Approximate values from a learned model (not first-principles results)

Compound & Symmetry & System & Functional & Remark & Result \\
\hline
cubic Mo$_{3}$Si(110) deposited on hexagonal CuScO$_{2}$(11-20), fit 2 & - & - & ML-r²SCAN+rVV10 with HSE06 band edges & this method failed a lab check & n-type Schottky barrier 1.55 eV \\
YScAu & P-1 & neutral gold vacancy, Au-rich chemical potentials & ML-r2SCAN & - & defect formation energy 2.96 eV \\